K1 S5 Sc3 in C2/m, (100) slab by an ML model of the study of adsorption in HSE06 (starting from r²SCAN+rVV10's structures) => E$_{ads}$ of CO (HSE06) -0.45 eV
Cu1 Ga2 Li1 Te4 in I$\bar{4}$, (112) slab by an ML model of the study of adsorption in HSE06+D4 (starting from r²SCAN's structures) => E$_{ads}$(H) from HSE06+D4 0.18 eV
Ga5 Mo1 Ni6 in P6/mmm, (0001) slab by an ML model of the study of adsorption in HSE06 (starting from r²SCAN's structures) => nitrogen adsorption energy calculated with the HSE06 hybrid functional -0.29 eV
Ag1 Cu4 Yb1 in F$\bar{4}$3m, (311) slab by an ML model of the study of adsorption in HSE06+D4 (starting from r²SCAN's structures) => E$_{ads}$(S) from HSE06+D4 -2.75 eV
Au1 Co4 Ga1 in Cmcm, (023) slab by ML-RPBE => adsorption energy of OH calculated with the RPBE functional 0.09 eV
Au1 In1 Se2 in I$\bar{4}$2m, (211) slab by an ML model of the study of adsorption in HSE06 (starting from r²SCAN's structures) => E$_{ads}$ of CO (HSE06) -0.29 eV
NbFe2La2 in I4/mmm, (105) surface by ML-RPBE => RPBE adsorption energy of H -0.69 eV
Fe3 Ge2 Yb1 in P6$_{3}$/mmc, (0001) slab by ML-r2SCAN meta-GGA => O adsorption energy (r2SCAN) -2.24 eV
Mg4VPt5 in P4/mmm, (104) surface by ML-RPBE => RPBE adsorption energy of S -2.00 eV
Cu1 Pd6 Ti1 in P4/mmm, (001) slab by an ML model of the study of adsorption in HSE06+D4 (starting from r²SCAN's structures) => E$_{ads}$(H) from HSE06+D4 -0.65 eV
Ni2W2H in P4/mmm, (102) surface by ML-r2SCAN meta-GGA => F adsorption energy (r2SCAN) -1.63 eV
La2Ni16Ga in R3m, (01-18) surface by ML-r2SCAN meta-GGA => E$_{ads}$ of H$_{2}$O (r2SCAN) -0.84 eV
Al1 C1 V2 in P2$_{1}$/m, (100) slab by ML-r2SCAN meta-GGA => H adsorption energy (r2SCAN) -0.80 eV
Mo5 P4 Si1 in P$\bar{6}$m2, (10$\bar{1}$1) slab by an ML model of the study of adsorption in HSE06+D4 (starting from r²SCAN's structures) => ΔE$_{ads}$(OH) at the HSE06-D4 level -1.24 eV
Hf1 Zn3 in Pm$\bar{3}$m, (111) slab by ML-r2SCAN meta-GGA => H adsorption energy (r2SCAN) -0.46 eV
Co9 Hf8 Sb2 in P$\bar{1}$, ($\bar{2}$12) slab by ML-r2SCAN meta-GGA => E$_{ads}$ of CO (r2SCAN) -2.65 eV